| formula | symmetry | case | theory | E$_{vac}$ − E$_{VBM}$ [eV] |
|---|---|---|---|---|
| dilanthanum trisulfide (La$_2$S$_3$) | Ia$\bar{3}$ | (111)-oriented surface | ML-r²SCAN | 5.51 |
| In$_3$LuC$_3$(10$\bar{1}$0) surface | P6$_3$/mmc | - | ML-r²SCAN | 4.02 |
| SnCdLi$_2$Se$_4$(010) surface | Pc | - | ML-r2SCAN+rVV10 | 6.19 |
| GeSn3O8 | P2/m | (20-1) surface | ML-r²SCAN | 7.91 |